Surrogate-model predictions

At the ML-estimated HSE06 level, one Br atom in place of a host O atom immediately neighbouring a single Cu atom replacing Si in low quartz (SiO2) shows an association energy for Br_O(+1) + Cu_Si(-3) → Br_O–Cu_Si(-2) of 4.15 eV.
At the ML-predicted HSE06 level, the Cl_i-H_i complex in wurtzite GaN in P63mc shows a binding energy evaluated at the conduction band's bottom of 0.72 eV.
At the estimated HSE06 level, Cd on Al's site next to Te on O's site in α-Al2O3 shows a pair binding energy (Cd_Al(-1) + Te_O(+1) → Cd_Al–Te_O(0)) of 1.04 eV.
At the ML-HSE06 level, a complex of sodium in an interstitial position and a vanadium substitutional on silicon in 4H-carborundum (remark: shallow levels aren't counted) shows a transition level above valence band (+2/+1) of 0.64 eV.
According to surrogate HSE06, a complex of Si at a site normally held by Hf and substitutional Re on the Hf site at nearest-neighbour separation in monoclinic HfO2 has a complex binding energy, Re_Hf(-2) + Si_Hf(-2) → Re_Hf–Si_Hf(-4) of -0.56 eV.
According to surrogate HSE06, Ga on Al's site next to Re on Al's site in wurtzite AlN in P63mc has a stabilization energy of the pair in Ga_Al(0) + Re_Al(+2) → Ga_Al–Re_Al(+2) of -0.02 eV.
At the surrogate HSE06 level, the Mo_In-Co_i complex in cubic In2O3 shows a binding energy for Mo_In(+2) + Co_i(+2) → Mo_In–Co_i(+4) of -1.38 eV.
At the estimated HSE06 hybrid DFT level, a C interstitial defect adjacent to a vanadium interstitial defect in diamond cubic elemental silicon in Fd3̄m shows a binding energy (positive if they attract) (Fermi level at the conduction band's bottom) of 2.24 eV.
At the estimated HSE06 level, the Mg_Zr-O_i pair in monoclinic ZrO2 shows a binding energy (positive if they attract) (Mg_Zr(-2) + O_i(-2) → Mg_Zr–O_i(-4)) of -0.42 eV.